Estimates from a network trained on simulations for materials that may not exist:

We ran ML-r²SCAN on amorphous (In2O3)0.282(SnO2)0.295(HfO2)0.282(ZnO)0.141 (remark: a learned potential made the glass) and found that its static dielectric constant is 16.5.
When amorphous La24B76 (2.598 g/cm3) is calculated with ML-r²SCAN (remark: a learned potential made the glass), the static dielectric constant is 17.7.
When amorphous (HfO2)0.79(GeO2)0.16(SrO)0.05 is calculated with ML-r²SCAN (remark: a learned potential made the glass), the static dielectric constant is 16.5.
We ran ML-r²SCAN on amorphous W61Ti28Al11 oxynitride with 18% N (remark: a learned potential made the glass) and found that its static dielectric constant is 15.5.
We ran ML-r²SCAN on amorphous Ga20Ge20Se60 (at.%) (remark: a learned potential made the glass) and found that its static dielectric constant is 12.3.
We ran ML-r²SCAN on amorphous (Al2O3)0.769(SiO2)0.148(Nb2O5)0.083 (remark: a learned potential made the glass) and found that its static dielectric constant is 9.3.
We ran ML-r²SCAN on amorphous Zn68Ag20W12 oxide (remark: a learned potential made the glass) and found that its static dielectric constant is 15.4.
We ran ML-r²SCAN on amorphous Si73N27 oxynitride with 37% N (remark: a learned potential made the glass) and found that its static dielectric constant is 6.75.